Wherever a method is named below, the value is a machine-learned estimate of what it would give, not a calculation or measurement. Some random noise has been added.

For a pair made of Se at the O position and interstitial Sc in cassiterite (SnO$_{2}$), we find the estimated DFT-HSE06 binding energy (neutral pair from neutral constituents, positive means attraction) to be 0.32 eV.
With exchange and correlation described by estimated DFT-HSE06, the pairing energy (neutral defects, energy released on pairing) for the zinc self-interstitial neighboring the tantalum interstitial in IGZO (P2/m, alloy in an ordered configuration) is -0.9 eV.
Checked the estimated DFT-HSE06 pairing energy (neutral pair from neutral constituents, isolated defects minus complex) for Au_i-Co_i in carbon (No. 227) and got 3.9 eV.
Next is the gold–phosphorus complex (Au_i–P_N) in β-Si3N4 (#176), where estimated DFT-HSE06 puts the Eb for neutral defects (> 0 is attractive) at about 1.3 eV.
